Predictions of a model fitted to DFT for materials that may not exist (not calculations)

Hf₄WC₄N [I4/m]
functional: ML-r2SCAN, quasi-harmonic to first order
r²SCAN orientation-averaged coefficient of linear thermal expansion at room temperature: 6 ppm/°C

BaYAu₂Zn₂ [P-3m1]
functional: ML-DFT (r2SCAN)
predicted Eg: 0.0 eV

amorphous Al₀.₈₁Si₀.₁₁P₀.₀₈O₀.₆₅N₀.₆₅
functional: ML-DFT (r2SCAN)
remark: a learned potential made the glass
static k value: 9

PtAu2Mg2Sn2 [Cmmm]
functional: ML-DFT (r2SCAN)
unscreened plasma frequency: 6.2 eV

Ni₃S (11-22) surface [P6₃/mmc]
functional: ML-DFT (r2SCAN)
electron work function: 4.8 eV

Ba₃La₆Gd₂Sb₃ [Immm]
functional: ML-r2SCAN+rVV10
formation energy from the elements: -0.6 eV/atom

Ta₁₁GaCo₇Si₄Ag (001) surface [P4/mmm]
functional: ML-DFT (r2SCAN)
surface energy per unit area: 1.6 J/m2

RbUTaS₆ [P312]
functional: ML-DFT (r2SCAN)
r2SCAN-calculated ε_inf: 6.5

YZrN₂ [Pmma]
functional: ML-DFT-PBEsol
G-modulus: 148 GPa

Li₃MgBe₂P₃ [I4mm]
functional: ML-DFT (r2SCAN)
remark: without LO-TO splitting
top zone-centre optical mode: 606 cm⁻¹

TaIr₃(100)/lanthanum stannate (100) interface
functional: ML-r2SCAN+rVV10 with HSE06 band edges
remark: this method failed a lab check
electron Schottky barrier: 0.8 eV

Ag₂Bi₂WO₇ [Cc]
functional: ML-DFT (r2SCAN)
electron effective mass m*: 1.2 m₀